# Values estimated by a neural network for known or invented materials

formula, space group, method, states at the Fermi level [per eV per atom]
monoclinic AgIn4Ga2, Cc, ML-r²SCAN, 0.350
rhombohedral Sb3W3Ge2, R32, ML-r²SCAN, 0.415
LaAuGaAl2, Imm2, ML-r²SCAN, 0.272
Ti2Al3NiSb12, P3m1, ML-r²SCAN, 0.252
orthorhombic Ti3In3Cu4Ni18Ag3, Fmmm, ML-r²SCAN, 0.546
monoclinic PtAg4Au3, C2/m, ML-r²SCAN, 0.275
orthorhombic Sn6F2In, Immm, ML-r²SCAN, 0.273
monoclinic ordered Bi3PTe1.5Se0.5, C2/m, ML-r²SCAN, 0.145
orthorhombic Ca3Pd4Sn4, Immm, ML-r²SCAN, 0.458
cubic Hf3Nb6Al6N2O, P4_132, ML-r²SCAN, 0.374
tetragonal ordered FeSn0.25Ge1.75Sb, I4/mcm, ML-r²SCAN, 0.310
YPd7Te2, I4/mmm, ML-r²SCAN, 0.512
tetragonal Ca2TiBi, P4/mmm, ML-r2SCAN+rVV10, 0.285
Pd5Nb4In, P4/mmm, ML-r²SCAN, 0.628
orthorhombic Mg6Fe6Ir5Pd3Rh2, Fmm2, ML-r²SCAN, 0.363
tetragonal Zr6CuMo6AuSe12, P-42m, ML-r2SCAN+rVV10, 0.316
tetragonal MgPt4, I4/m, ML-r²SCAN, 0.93
hexagonal MnAl6FeMo6Rh4, P-62m, ML-r²SCAN, 0.494
tetragonal SrRhPt6, P4/mmm, ML-r²SCAN, 0.89
AlIn3AgO6, R-3m, ML-r²SCAN, 0.090
monoclinic Sc2Ti3Ga2, C2/m, ML-r²SCAN, 0.592
NiCoP6, C2/m, ML-r²SCAN, 0.376
monoclinic Zr3Se7Ni4, C2/m, ML-r²SCAN, 0.360
orthorhombic Co2Y5Ir, Immm, ML-r²SCAN, 0.632